## Sn(100)/ZrS2 monolayer junction
ML-r²SCAN+rVV10 results
unrelaxed work of separation: 0.47 J/m²